Task: estimate the ML-r2SCAN+U result for Ni2CoV2O8 (space group Cmce).
Answer: hole effective mass 4 m0

Task: estimate the ML model of a calculation of effective masses (r2SCAN on HSE06's structure, without spin-orbit coupling) result for AgK2O4P (space group Pmn2_1, #31).
Answer: ⟨mh*⟩ 3 m0

Task: estimate the ML-r²SCAN result for Al7Cu2Li23O31 (space group C2/c, #15).
Answer: hole effective mass 7 m0

Task: estimate the ML-r²SCAN result for Ba2VO4 (space group P21/c).
Answer: hole effective mass 20 m0

Task: estimate the ML-r2SCAN+rVV10 result for Cl6IrRbSr (space group P312, #149).
Answer: hole effective mass 11 m0

Task: estimate the ML-r²SCAN result for Bi2Mg4O9 (space group R-3c).
Answer: hole effective mass 4 m0

Q: What does ML-r2SCAN+rVV10 give for Ag3NbSe4 (space group P-43m, #215)?
A: The hole effective mass is 0.7 m0.

Q: What does ML-r²SCAN give for Gd2MgTi4Pb2O14 (space group P21/c)?
A: The hole effective mass is 2.5 m0.